Machine-learning estimates, not calculations

Task: estimate the ML-predicted r2SCAN+rVV10 result for Cmce Ga(001) on Fm-3m Pt(111).
Answer: work of separation W_sep 3.7 J m-2

Q: What does ML-predicted r2SCAN+rVV10 give for Fm-3m TaC(100) on Pnma CaZrO3(100) (remark: this method failed a lab check: work of separation)?
A: The work of separation W_sep is 1.8 J m-2.

Q: What does ML-predicted r2SCAN+rVV10 give for a film of Fm-3m K2S(111) on Pn-3m Cu2O(111)?
A: The work of separation W_sep is 0.6 J m-2.

Task: estimate the ML-predicted r2SCAN+rVV10 result for a film of Fm-3m Pt(100) on R-3c MgCO3(10-14) (remark: this method failed a lab check: work of separation).
Answer: work of separation W_sep 0.6 J m-2

Task: estimate the ML-predicted r2SCAN+rVV10 result for Pmmn Cu3Al(021) on P63mc ZnO(10-10) (remark: this method failed a lab check: work of separation).
Answer: work of separation W_sep 1.8 J m-2

Task: estimate the ML-predicted r2SCAN+rVV10 result for Fm-3m Ag(100) on Im-3m W(110).
Answer: work of separation W_sep 3.1 J m-2

Task: estimate the ML-predicted r2SCAN+rVV10 result for P21/m HfTe3(001) on Im-3m W(100).
Answer: work of separation W_sep 2.3 J m-2

Q: What does ML-predicted r2SCAN+rVV10 give for a film of Cmc21 SrBi2Ta2O9(100) on Pnma NdScO3(101)?
A: The work of separation W_sep is 2 J m-2.

Task: estimate the ML-predicted r2SCAN+rVV10 result for Pm-3m SrMg(111) on P63/mmc Cr2AlC(0001).
Answer: work of separation W_sep 2.5 J m-2

Task: estimate the ML-predicted r2SCAN+rVV10 result for a film of Cmcm La3TaO7(110) on P-3m1 CaZn2P2(0001).
Answer: work of separation W_sep 1.4 J m-2

Task: estimate the ML-predicted r2SCAN+rVV10 result for a film of Pnma TiSi(110) on Pbam Y4C5(010).
Answer: work of separation W_sep 2.7 J m-2

Task: estimate the ML-predicted r2SCAN+rVV10 result for a film of Fm-3m Cu(110) on P-6m2 ZrTe(10-11).
Answer: work of separation W_sep 2.4 J m-2

Q: What does ML-predicted r2SCAN+rVV10 give for a film of Pm-3m BaSnO3(100) on Pnnm OsP2(101)?
A: The work of separation W_sep is 2.4 J m-2.

Task: estimate the ML-predicted r2SCAN+rVV10 result for a film of Fd-3m LaPt2(110) on Fm-3m Li2Te(110) (remark: this method failed a lab check: work of separation).
Answer: work of separation W_sep 1 J m-2

Task: estimate the ML-predicted r2SCAN+rVV10 result for a film of Fm-3m BaO(100) on R-3 Ba2BiSbO6(10-14).
Answer: work of separation W_sep 0.6 J m-2

Q: What does ML-predicted r2SCAN+rVV10 give for a film of F-43m InP(110) on Fm-3m CsH(100)?
A: The work of separation W_sep is 0.6 J m-2.